Output of a DFT surrogate for possibly hypothetical materials (not calculations):

According to ML-r2SCAN, orthorhombic ZnCo₄Ti₃ in Pnma has a plasma frequency of 2.6 eV.
According to ML-r2SCAN, cubic Ir₆PdRhSr₂ in Fm-3m has a plasma frequency of 4.2 eV.
At the ML-r2SCAN level, tetragonal Co₂BaAsP in I4mm shows a plasma frequency of 3.9 eV.
At the ML-r2SCAN level, orthorhombic Ni₁₀CdBaGe₆ in Cmcm shows a plasma frequency of 2.8 eV.
According to ML-r2SCAN, tetragonal RhFe₇Zn₆N₅ in I-4 has a plasma frequency of 1.8 eV.
At the ML-r2SCAN level, trigonal Ga₂Pt₂MnTi in P-3m1 shows a plasma frequency of 4.4 eV.
According to ML-r2SCAN, cubic Bi₁₄Cu₄AlN₂₀O in I23 has a plasma frequency of 1.5 eV.
According to ML-r2SCAN, CrPdP in P-62m has a plasma energy in r2SCAN of 2.4 eV.
At the ML-r2SCAN level, tetragonal Ga₅CuZr in P4/mmm shows a plasma frequency of 6.0 eV.
According to ML-r2SCAN+rVV10, tetragonal BeTm₅Te₄ in I4/m has a plasma frequency of 2.8 eV.
According to ML-r2SCAN, La4CuGaAs2F2 in P-6m2 has a plasma frequency of 1.6 eV.
According to ML-r2SCAN, tetragonal CuPdLaMg in I4/mmm has a plasma frequency of 4.7 eV.
According to ML-r2SCAN+rVV10, from the Fermi surface, cubic BiCuPd₂ in Fm-3m has a mean plasma frequency of 6.2 eV.
At the ML-r2SCAN level, Mg3AgIn in P42/mnm shows a plasma frequency of 6.1 eV.
According to ML-r2SCAN, monoclinic Y₆La₂SrGe₃ in Cm has a plasma frequency of 1.3 eV.
At the ML-r2SCAN level, orthorhombic Pd₆HfLa₅ in Immm shows a plasma frequency of 4.1 eV.
At the ML-r2SCAN level, orthorhombic Ca₂GaSi₄Ni₂Ir in Imm2 shows a plasma frequency of 4.3 eV.
According to ML-r2SCAN, CoNiBe2 in Fm-3m has a plasma frequency of 6.0 eV.
According to ML-r2SCAN, PuV6S8 in R-3 has a plasma frequency of 0.7 eV.
According to ML-r2SCAN, orthorhombic Ir₃SnZn₄Sc₄ in Pmn2₁ has a plasma frequency of 3.1 eV.
According to ML-r2SCAN, cubic Ag₇Rh in Fm-3m has a plasma frequency of 5.3 eV.
According to ML-r2SCAN, BaSrMgIn3 in Cm has a plasma frequency of 2.7 eV.
According to ML-r2SCAN, trigonal Sn₄Nb₂Mn in P3m1 has a plasma frequency of 2.6 eV.
According to ML-r2SCAN, monoclinic Pt₂La₃Ca₂ in C2/m has a plasma frequency of 2.3 eV.
At the ML-r2SCAN level, ScRu2Si in Fm-3m shows a plasma frequency of 4.9 eV.
At the ML-r2SCAN, from the Fermi surface level, orthorhombic Ag₄Ni₃Zn₉ in Pnma shows a mean plasma frequency of 5.3 eV.
At the ML-r2SCAN level, trigonal Pd₇Ga₂Y₄La₂ in P-3m1 shows a plasma frequency of 3.2 eV.
At the ML-r2SCAN level, hexagonal Ti₄SiAlC₂ in P-6m2 shows a plasma frequency of 3.8 eV.
At the ML-r2SCAN+rVV10 level, Li5Ir4F in P2/m shows a plasma frequency of 5.6 eV.
According to ML-r2SCAN, hexagonal Ni₃Al₅MnTh₇Y₃ in P-62m has a plasma frequency of 2.0 eV.
According to ML-r2SCAN, La14YAl in P4/mmm has a plasma frequency of 2.7 eV.
At the ML-r2SCAN level, tetragonal Rh₂SrP₂ in P-4 shows a plasma frequency of 2.3 eV.